Estimates, from a fitted model

Table. ML-estimated refractive index.
MgGeP₂ is 2.95
KBSi₃S₈ (P1̄, No. 2) is 2.09
Rb₂CdGeCl₆ is 1.78
AlTlZnSe₂S is 2.53
KCdBr₃ is 1.82
Zn₀.₉₆₆₃Cd₀.₀₁₉₇Te₀.₇₅₅Sb₀.₂₅₉ is 3.02
ZnBi₂O₄ is 2.33
K2SnF6 is 1.40
LuInB4O9 is 1.78
Bi₂S₁₁Ti₄ is 3.86
K₂Li₂Gd₄Nb₂O₁₃ is 1.98
Cs₂Sn₂S₃ is 2.34
Cs₄CdHg₂Cl₁₀ is 1.73
KPbF3 is 1.58
Ce₀.₇La₀.₃OI is 2.13
TlCl₃ is 1.88
FeSbTe₂O₈ is 2.16
LiAlH2CO5 is 1.54
Na₃GaF₆ is 1.35
Cs2Mn2Te3O12 (P213) is 1.91
Mg0.063Ti0.0019Zr0.0611Al0.874N is 2.19
CTeS is 2.23
Mn₂SiWO₇ is 1.99
KGaTe₂ is 2.65